# Estimates from a network trained on simulations for possibly hypothetical materials

1. SrGeBr4 (space group No. 5): ML-r²SCAN+rVV10 shifted to the HSE06 gap onset of direct absorption at 10 per μm 3.82 eV
2. calcium molybdate (space group No. 63): ML-r²SCAN+U shifted to the HSE06 gap onset of direct absorption at 10 per μm 5.85 eV
3. RhTaO4 (space group No. 109): ML-r²SCAN shifted to the HSE06 gap onset of direct absorption at 10 per μm 3.38 eV
4. FrMgCd2P5 (space group No. 2): ML-r²SCAN+rVV10 shifted to the HSE06 gap onset of direct absorption at 10 per μm 2.57 eV
5. Si36H38N4O2 (space group No. 5): ML-r²SCAN+rVV10 shifted to the HSE06 gap onset of direct absorption at 10 per μm 2.91 eV
6. AlSbF8 (space group No. 11): ML-r²SCAN shifted to the HSE06 gap onset of direct absorption at 10 per μm 7.77 eV
7. K2MnRh2S6 (space group No. 61): ML-r²SCAN shifted to the HSE06 gap onset of direct absorption at 10 per μm 1.66 eV
8. ordered Ba0.5Sr1.5Sn (space group No. 26): ML-r²SCAN shifted to the HSE06 gap onset of direct absorption at 10 per μm 1.33 eV
9. TlCrUO6 (space group P21/c): ML-r²SCAN+U shifted to the HSE06 gap onset of direct absorption at 10 per μm 3.34 eV
10. KTlZrS3 (space group No. 11): ML-r²SCAN+rVV10 shifted to the HSE06 gap onset of direct absorption at 10 per μm 2.78 eV
11. Li3NpGe2Se4S2 (space group Cccm): ML-r²SCAN shifted to the HSE06 gap onset of direct absorption at 10 per μm 2.33 eV
12. K3Sc3SnO8 (space group R-3m): ML-r²SCAN shifted to the HSE06 gap onset of direct absorption at 10 per μm 5.95 eV
13. Fe3Te2F2 (space group No. 51): ML-r²SCAN+U shifted to the HSE06 gap onset of direct absorption at 10 per μm 2.11 eV
14. C32H28N2O6Ba2 (space group No. 2): ML-r²SCAN+rVV10 shifted to the HSE06 gap onset of direct absorption at 10 per μm 4.22 eV
15. Ba2Sb3HP6O22 (space group P-1): ML-r²SCAN+U shifted to the HSE06 gap onset of direct absorption at 10 per μm 5.84 eV
16. Ba4SmTmTa2O12 (space group No. 225): ML-r²SCAN shifted to the HSE06 gap onset of direct absorption at 10 per μm 5.56 eV
17. AgScP2As6 (space group No. 163): ML-r²SCAN+rVV10 shifted to the HSE06 gap onset of direct absorption at 10 per μm 1.90 eV
18. CuZnP2O7 (space group No. 187): ML-r²SCAN+U shifted to the HSE06 gap onset of direct absorption at 10 per μm 4.55 eV
19. AgZn2UO6 (space group No. 1): ML-r²SCAN shifted to the HSE06 gap onset of direct absorption at 10 per μm 2.00 eV
20. Cs2RbKO3 (space group No. 12): ML-r²SCAN+rVV10 shifted to the HSE06 gap onset of direct absorption at 10 per μm 3.86 eV
21. SrYAgTe3 (space group No. 63): ML-r²SCAN+rVV10 shifted to the HSE06 gap onset of direct absorption at 10 per μm 2.77 eV
22. Cu2Ga6O5(BO3)4 (space group Cm): ML-r²SCAN shifted to the HSE06 gap onset of direct absorption at 10 per μm 4.95 eV
23. Mg8Te21As8Se3 (space group R-3): ML-r²SCAN+rVV10 shifted to the HSE06 gap onset of direct absorption at 10 per μm 1.96 eV
24. AlCrS3 (space group No. 36): ML-r²SCAN+rVV10 shifted to the HSE06 gap onset of direct absorption at 10 per μm 2.86 eV